Surrogate-model predictions

With ML-estimated r2SCAN+rVV10, we obtain for Pb(001) on MoB$_2$(01$\bar{1}$2) (remark: this method has passed no lab check, and failed one on pairs that react) a work of separation of 1.9 J m⁻².
Calculations on the V$_2$AlC(10$\bar{1}$0) [P6$_3$/mmc]/Ba$_2$ZnSb$_2$(110) [Ibam] interface with ML-estimated r2SCAN+rVV10 (remark: this method failed a lab check: work of separation) yield a work of separation of 1.04 J m⁻².
With ML-estimated r2SCAN+rVV10, we obtain for the Pd(111) [Fm$\bar{3}$m]/MgAu(111) [Pm$\bar{3}$m] interface a work of separation of 2.96 J m⁻².
With ML-estimated r2SCAN+rVV10, we obtain for Fm-3m Al(111) on P-3m1 Ag2F(01-11) a work of separation of 1.99 J m⁻².
With ML-estimated r2SCAN+rVV10, we obtain for the SrMg(100) [Pm$\bar{3}$m]/Re(10$\bar{1}$0) [P6$_3$/mmc] interface a work of separation of 2.73 J m⁻².
Calculations on the LuVO$_4$(100) [I4$_1$/amd]/Ac$_2$O$_3$(0001) [P$\bar{3}$m1] interface with ML-estimated r2SCAN+rVV10 yield a work of separation of 1.36 J m⁻².
Calculations on Ni(111) on ReB2(11−20) (rhenium diboride structure) with ML-estimated r2SCAN+rVV10 (remark: this method has passed no lab check, and failed one on pairs that react) yield a work of separation of 4.77 J m⁻².
Calculations on the Sr$_2$PdO$_3$(001) [Immm]/HoN(100) [Fm$\bar{3}$m] interface with ML-estimated r2SCAN+rVV10 yield a work of separation of 1.3 J m⁻².
Calculations on Pnnm RuP2(101) on P4/nmm NdOCl(001) with ML-estimated r2SCAN+rVV10 yield a work of separation of 0.63 J m⁻².
With ML-estimated r2SCAN+rVV10, we obtain for the AuSn(0001) [P6$_3$/mmc]/BaMg$_2$Bi$_2$(0001) [P$\bar{3}$m1] interface (remark: this method failed a lab check: work of separation) a work of separation of 1.48 J m⁻².
With ML-estimated r2SCAN+rVV10, we obtain for the Sb(0001) [R$\bar{3}$m]/Er$_2$O$_2$Se(01$\bar{1}$1) [P$\bar{3}$m1] interface (remark: this method failed a lab check: work of separation) a work of separation of 0.27 J m⁻².
Calculations on the LaCd(100) [Pm$\bar{3}$m]/Ti$_3$AlC(100) [Pm$\bar{3}$m] interface with ML-estimated r2SCAN+rVV10 yield a work of separation of 2.22 J m⁻².
With ML-estimated r2SCAN+rVV10, we obtain for the PrMg(110) [Pm$\bar{3}$m]/RbF(100) [Fm$\bar{3}$m] interface (remark: this method failed a lab check: work of separation) a work of separation of 0.36 J m⁻².
With ML-estimated r2SCAN+rVV10, we obtain for the RbAlF$_4$(100) [P4/mbm]/6H SiC(0001)B interface a work of separation of 1.09 J m⁻².
Calculations on the Ni(100) [Fm$\bar{3}$m]/CrB$_4$(101) [Pnnm] interface with ML-estimated r2SCAN+rVV10 yield a work of separation of 4.52 J m⁻².
Calculations on the WSi$_2$(101) [I4/mmm]/ZrSi$_2$(001) [Cmcm] interface with ML-estimated r2SCAN+rVV10 yield a work of separation of 2.81 J m⁻².